Estimates, from a fitted model

For each compound: ML-estimated static dielectric constant; ML-estimated bulk modulus [GPa]
Ba₂NiSn₂O₇: 13.5 121
Zn₂SiBrF₇: 6.1 42.4
Fe₀.₉₂Cu₀.₀₈H₄C₂O₆: 4.90 30.1
SnCS₃: 13.1 17.4
LiHf₂NdO₆ (Pmc2₁): 24.0 149
Li₃Sb₂B: 13.6 27.7
K2ZnIn2SeS4: 9.2 27.5
LaGaSe₃: 17.7 57
cesium tetrabromopalladate: 4.69 10.6
Cl₁₂Mo₄O₁₁Te₃: 11.0 20.6
Ge₂SCl₂: 16.9 17.1
Sr₂CaGe₂O₇: 10.4 86
Ti₀.₄₁Zr₀.₅₉PbO₃: 246 99
NdAgMo2Se2O12: 11.7 60
LaMg₀.₆₅Ga₀.₃₅O₃: 24.9 148
La2ReCoO6 (P21/c): 20.1 152
Pb₀.₈₅Al₀.₁₅S: 48.2 35.7
BiGeTaO₆: 64 123
NdAl₀.₇Fe₀.₃O₃: 22.2 195
Rb₀.₄₅Li₂.₅₅SbSc₀.₀₅₉O₄.₀₈₉: 9.9 73
Ba₁.₉₅Sr₀.₀₅TbNbCe₀.₀₁₈O₆.₀₄: 41.1 143
Zn₂.₇₃Ga₀.₀₄₅Al₀.₁₃₅N₂ (Ia3̄): 14.3 152
Sm2CuPbO6: 19.9 143
BaCS₃: 9.4 26.2